# Output of a DFT surrogate (not first-principles results)

When tin gallium oxide (SnGa2O4) (space group #91) is calculated with ML-r2SCAN+U and PBEsol+U, the static dielectric constant ε_0 is 19.0.

When cubic BP(110) contacted by cubic Fe(100) is calculated with ML-r2SCAN+rVV10 with HSE06 band edges (remark: this method failed a lab check), the φ_Bn is 1.25 eV.

When CaCeFe3Bi2P3O17 (space group #161) is calculated with ML-r2SCAN+U, the hole effective mass m_p* is 46 m_0.

We ran an ML model of the study of adsorption in HSE06+D4 (starting from r2SCAN's structures) on a (0001) slab of Ti5Sn4 intermetallic (space group #164) and found that its HSE06+D4 adsorption energy of sulfur is -3.13 eV.

When P on the O site (P_O) in Rb2WO4 (dirubidium tungstate) (space group #12) is calculated with ML-r2SCAN with HSE06 band edges (remark: further charges may be stable), the trap level E_t − E_v (0/-) is 3.86 eV.

We ran ML-r2SCAN+rVV10 with HSE06 band edges on orthorhombic SrGa2Te4(010) contacted by antiperovskite Ti3AlC(110) (remark: this method failed a lab check) and found that its φ_Bn is -0.22 eV.

When the W(110)/MgWO4(−111) interface is calculated with ML-r2SCAN+rVV10 with HSE06 band edges, the φ_Bn is 0.84 eV.

We ran ML-r2SCAN on thallium gallium titanium oxide (Tl9GaTi3O12) (space group #24) and found that its electronic dielectric constant is 5.46.

We ran ML-r2SCAN+rVV10 on CuZn(110) on NaF(001) (rock salt structure) (remark: this method failed a lab check) and found that its work of separation (WoS) is 0.32 J/m².

When K3Bi5Sb3P3O24 (space group #15) (T = 300 K) is calculated with ML-r2SCAN, the monoisotopic lattice thermal conductivity is 0.98 W/(m K).

We ran an ML model of a dielectric-dependent hybrid + spin-orbit coupling on β-In0.25Ga1.75O3/β-AlIn0.25Ga0.75O3 on β-Al0.5In0.25Ga1.25O3(−201) (remark: this method failed a lab check) and found that its barrier height for electrons going from β-In0.25Ga1.75O3 to β-AlIn0.25Ga0.75O3 is 0.64 eV.

We ran ML-r2SCAN+rVV10 on the K(110)/O-terminated PdCoO2(0001) interface (remark: this method failed a lab check) and found that its work of separation (WoS) is 2.01 J/m².

When scandium chromium fluoride (ScCrF5) (space group #71) is calculated with ML-r2SCAN+U, the conduction-band effective mass is 1.98 m_0.

When La0.64Si0.18Lu0.12Ba0.06O1.56 glass is calculated with ML-r2SCAN with HSE06's shift (remark: a learned potential made the glass; this method failed a lab check), the predicted optical band gap (Tauc) is 5.26 eV.

When the tetragonal SnO2(100)/monoclinic TaON(100) heterojunction is calculated with ML-r2SCAN+rVV10 with HSE06 band edges, the barrier height for holes going from SnO2 to TaON is -1.15 eV.

We ran ML-r2SCAN on barium palladium titanium oxide (Ba2PdTiO6) (space group #225) and found that its static dielectric constant ε_0 is 54.9.

We ran ML-r2SCAN on YZr3Fe8Sn4B6 (space group #69) and found that its B_0 is 134 GPa.

We ran ML-r2SCAN+rVV10 on calcium aluminum sulfide (Ca2Al2S5) (space group #164) and found that its κ_L (avg., isotopically pure, 300 K, r2SCAN-BTE) is 11.7 W/(m K).

When Cl on the S site (Cl_S) in barium titanium sulfide (Ba2TiS4) (space group #62) is calculated with ML-HSE06 (remark: further charges may be stable), the trap level E_t − E_v (+/0) is 2.33 eV.

When a Ti3Ir contact on AlGaN2(0001) is calculated with ML-r2SCAN with HSE06 band edges (remark: this method failed a lab check), the φ_Bn is 0.79 eV.

When silicon magnesium oxynitride glass (Mg/(Si+Mg) = 0.37, N/(N+O) = 0.28) is calculated with ML-r2SCAN+rVV10 (remark: a learned potential made the glass), the ρ is 2.79 g/cm3.

When Co and W on each other's sites in WCo3 (space group P63/mmc) (charge: 0) is calculated with ML-r2SCAN, the formation energy of a close antisite pair is 1.73 eV.

When Sn0.07As0.63Sb0.06Te0.24 glass is calculated with ML-r2SCAN+rVV10 (remark: a learned potential made the glass), the energy of formation is 0.09 eV atom⁻¹.

We ran ML-r2SCAN+rVV10 with HSE06 band edges on monolayer antimonene on TaC(100) (remark: this method failed a lab check) and found that its φ_Bn is 0.45 eV.

We ran ML-r2SCAN with HSE06 band edges on K on the Ba site (K_Ba) in barium bismuth oxide (BaBi2O6) (space group #162) (remark: further charges may be stable) and found that its trap level E_t − E_v (0/-) is 1.00 eV.

We ran ML-r2SCAN on a (101) slab of NaInO2 (sodium indate) (space group #122) and found that its IP is 4.86 eV.

When amorphous Cu88Si12 oxide is calculated with ML-r2SCAN+rVV10 (remark: a learned potential made the glass), the energy of formation is -1.40 eV atom⁻¹.

When Mg3Zn3As4 (space group Cm) is calculated with ML-r2SCAN, the hole effective mass m_p* is 0.41 m_0.

We ran ML-r2SCAN on La2(CrO4)3 (space group #15) and found that its hole effective mass m_p* is 12.4 m_0.

When Hf6Ti3Sb11Pd6Rh3 (space group #216) is calculated with ML-r2SCAN and r2SCAN+rVV10, the static dielectric constant ε_0 is 24.3.

When the (100) surface of CaCuGe (space group P213) is calculated with ML-r2SCAN+rVV10, the work function φ is 3.56 eV.

When a (114) slab of scandium copper germanide (Sc3Cu4Ge4) (space group #71) is calculated with ML-r2SCAN, the surface energy γ is 1.45 J/m².